Calculated results with some random noise added

* baddeleyite-type hafnium oxide, sulfur–sulfur complex (S(O)–S(O)): approximate HSE06 hybrid DFT (remark: a level of S_O–S_O may be missing) pairing energy for (S(O)-S(O))⁴⁺ formed from S(O)²⁺ + S(O)²⁺ (energy released on pairing) 0.32 eV
* beta-silicon nitride, phosphorus–vacancy complex (P(Si)–Va(Si)): approximate HSE06 hybrid DFT (remark: P_Si–v_Si(-5) may not be converged; P_Si–v_Si can rearrange into a lower defect; v_Si(-4) may not be converged; v_Si can rearrange into a lower defect) pairing energy for (P(Si)-Va(Si))⁵⁻ formed from P(Si)¹⁻ + Va(Si)⁴⁻ (energy released on pairing) -0.49 eV
* GaN (gallium nitride), scandium–lithium complex (Sc(Ga)–Liᵢ): approximate HSE06 hybrid DFT pairing energy for neutral defects (energy released on pairing) 0.09 eV
* m-zirconia, hafnium–vacancy complex (Hf(Zr)–Va(O)): approximate HSE06 hybrid DFT pairing energy for (Hf(Zr)-Va(O))¹⁺ formed from Hf(Zr)⁰ + Va(O)¹⁺ (energy released on pairing) -0.14 eV